These calculated values have been blurred a little, so none is exact.

For a system consisting of Si₀.₅Ge₀.₅ on (110) Si with B substitution for either Ge or Si at the interface (1.19×10¹⁴ per cm²) (remark: the alloy is an ordered stand-in), the approximate DFT-HSE06 segregation energy E_seg from the Si₀.₅Ge₀.₅ interior is 0.1 eV.
The dopant segregation energy (interface minus Si bulk) for Si₀.₅Ge₀.₅ on (111) Si with Mg substitution for either Ge or Si at the interface (1.95×10¹⁴ per cm²) (remark: the alloy is an ordered stand-in), according to approximate DFT-r2SCAN, is about -0.51 eV.
In this work, the segregation energy E_seg from the In₀.₅Ga₀.₅As interior for C in place of As at the interface of In0.5Al0.5As on In0.5Ga0.5As(001) (1.44×10¹⁴ per cm²) at the approximate DFT-HSE06 level is -0.3 eV.
Within the approximate DFT-HSE06 approximation, the dopant segregation energy (interface minus Si bulk) for the H interstitial at the interface between the Si layer and the underlying Si₀.₇₅Ge₀.₂₅(001) (1.66×10¹⁴ per cm²) (remark: the alloy is an ordered stand-in) takes the value about 0.0 eV.
In this work, the dopant segregation energy (interface minus Ge bulk) for Ga substituting for Ge or Si at the interface between Si₀.₅Ge₀.₅ and the Ge(001) substrate (0.78×10¹⁴ per cm²) (remark: the alloy is an ordered stand-in) at the approximate DFT-r2SCAN level is 0.08 eV.
Checked the approximate DFT-r2SCAN segregation energy E_seg from the In₀.₅Ga₀.₅P interior for Mg substituting for Al, Ga or In at the In₀.₅Al₀.₅P/In₀.₅Ga₀.₅P(001) interface (0.78×10¹⁴ per cm²) and got 0.02 eV.
Density functional theory with approximate DFT-HSE06 puts the dopant segregation energy (interface minus Si bulk) for Si₀.₅Ge₀.₅ on (001) Si with Al substitution for either Ge or Si at the interface (1.69×10¹⁴ per cm²) (remark: the alloy is an ordered stand-in) at about -0.36 eV.
Entry for Bi in place of Ge or Si at the interface of Si0.5Ge0.5 on Si(111) (0.65×10¹⁴ per cm²) (remark: the alloy is an ordered stand-in): approximate DFT-r2SCAN dopant segregation energy (interface minus Si bulk) = about -0.01 eV.
